Surrogate-model predictions

* 2H-WSe2 (space group P63/mmc), Ge on W's site next to Ta on W's site: surrogate HSE06 (remark: shallow levels aren't counted) (-1/-2) level measured from the valence band maximum 0.82 eV
* polar orthorhombic HfO2, W on Hf's site next to interstitial Be: estimated HSE06 pair binding energy at total charge -2 1.28 eV
* diamond (C), complex of Mg substituting for C and an extra, interstitial F atom: ML-estimated HSE06 binding energy associated with Mg_C(0) + F_i(-1) → Mg_C–F_i(-1) 2.72 eV
* crystalline InGaZnO4, with Ga and Zn ordered in rows, single Ca atom replacing Ga with substitutional Lu on the In site as its nearest neighbour: surrogate HSE06 binding energy (positive if they attract) (Ca_Ga(-1) + Lu_In(0) → Ca_Ga–Lu_In(-1)) 0.03 eV
* silicon, one Ni atom in an interstitial position in the first coordination shell of the Cl_i defect: estimated HSE06 binding energy evaluated at the valence band's top 0.27 eV
* 4H-SiC, C interstitial beside a F_C substitution: ML-HSE06 (remark: shallow levels aren't counted) location of ε(+2/+1) above the valence band edge 0.13 eV
* Si2N2O, interstitial Pd atoms carrying total charge +2, orthorhombic: ML-r2SCAN energy barrier for diffusion (excluding formation) 0.56 eV
* wurtzite ZnO, substitutional Cl on the O sublattice next to Ti substituting for Zn: ML-HSE06 energy released by the reaction Cl_O(+1) + Ti_Zn(+2) → Cl_O–Ti_Zn(+3) -1.26 eV
* bixbyite In2O3, Ca on In's site next to interstitial Na: ML-HSE06 binding energy (positive if they attract) (Fermi level at the host's own trapped hole's level) 0.03 eV
* bixbyite Sc2O3, Cd_Sc substitutional defect as a nearest neighbour of substitutional C on the Sc site: ML-HSE06 (remark: shallow levels aren't counted) ε(+2/+1) above the valence band maximum 0.72 eV
* Cu2O (space group Pn-3m), single As atom replacing Cu adjacent to Zn substituting for Cu: surrogate HSE06 binding energy (positive if they attract) (As_Cu(0) + Zn_Cu(+1) → As_Cu–Zn_Cu(+1)) 0.33 eV
* tetragonal ZrO2, diffusing He interstitials with charge 0: ML-r2SCAN long-range migration barrier 1.06 eV